{"formula": "Au4Br3F", "sg": "Cmm2, no. 35", "xc": "ML-HSE06 hybrid DFT", "estimated band gap [eV]": 2.10}
{"formula": "Pa2ZnCo2WO12", "sg": "C2/c, no. 15", "xc": "ML-HSE06 hybrid DFT", "estimated band gap [eV]": 3.11}
{"formula": "CaLaY2Te4", "sg": "P-1, no. 2", "xc": "ML-HSE06 hybrid DFT", "estimated band gap [eV]": 0.00}
{"formula": "LiBa2CuAs2", "sg": "P-6m2, no. 187", "xc": "ML-evGW0", "estimated band gap [eV]": 1.03}
{"formula": "Rb2Fe2Si2O7(O2)", "sg": "P-1, no. 2", "xc": "ML-HSE06 hybrid DFT", "estimated band gap [eV]": 2.53}
{"formula": "RbBa3NbO6", "sg": "P21, no. 4", "xc": "ML-HSE06 hybrid DFT", "estimated band gap [eV]": 4.56}
{"formula": "Y6Zr4SeO16", "sg": "I4/mmm, no. 139", "xc": "ML-HSE06 hybrid DFT", "estimated band gap [eV]": 3.24}
{"formula": "Li2Ti4O9", "sg": "P-3c1", "xc": "ML-DD-r2SCANH with spin-orbit coupling", "estimated band gap [eV]": 5.24}
{"formula": "Y3ScIn3B2N9", "sg": "Cc, no. 9", "xc": "ML-G0W0 with spin-orbit coupling", "estimated band gap [eV]": 2.60}
{"formula": "CaBiScSe4", "sg": "P2/m, no. 10", "xc": "ML-HSE06 hybrid DFT", "estimated band gap [eV]": 1.69}
{"formula": "Ge2As2S3", "sg": "R-3m, no. 166", "xc": "ML-HSE06 hybrid DFT", "estimated band gap [eV]": 0.00}
{"formula": "Al2H4MnC2P2O8(PO4)", "sg": "P-1", "xc": "ML-HSE06 hybrid DFT", "estimated band gap [eV]": 5.54}
{"formula": "Ca2FeCuH6", "sg": "P-3m1, no. 164", "xc": "ML-HSE06 hybrid DFT", "estimated band gap [eV]": 1.94}
{"formula": "chromium difluoride", "sg": "I4/mmm, no. 139", "xc": "ML-HSE06 hybrid DFT", "estimated band gap [eV]": 3.84}
{"formula": "RbVOCl4", "sg": "C2, no. 5", "xc": "ML-HSE06 hybrid DFT", "estimated band gap [eV]": 2.64}
{"formula": "Na2ZnO2", "sg": "Ibam, no. 72", "xc": "ML-HSE06 hybrid DFT", "estimated band gap [eV]": 3.32}
{"formula": "Ni7PdIr3", "sg": "P-6m2, no. 187", "xc": "ML-HSE06 hybrid DFT", "estimated band gap [eV]": 0.00}
{"formula": "V4CoCuO12", "sg": "I422, no. 97", "xc": "ML-HSE06 hybrid DFT", "estimated band gap [eV]": 2.57}
{"formula": "Gd2MoO6", "sg": "Aea2, no. 41", "xc": "ML-HSE06 hybrid DFT", "estimated band gap [eV]": 3.88}
{"formula": "Tb7MnBr12", "sg": "R-3, no. 148", "xc": "ML-HSE06 hybrid DFT", "remark": "4f levels left out", "estimated band gap [eV]": 0.50}
{"formula": "Na3AgHf2S6", "sg": "C2/m, no. 12", "xc": "ML-HSE06 hybrid DFT", "estimated band gap [eV]": 2.35}
{"formula": "C16H16FMnO3", "sg": "P21, no. 4", "xc": "ML-HSE06 hybrid DFT", "estimated band gap [eV]": 4.42}
{"formula": "NiP4O11", "sg": "P21/c", "xc": "ML-HSE06 hybrid DFT", "estimated band gap [eV]": 6.23}
{"formula": "SrRuSbF", "sg": "I-4m2, no. 119", "xc": "ML-HSE06 hybrid DFT", "estimated band gap [eV]": 0.00}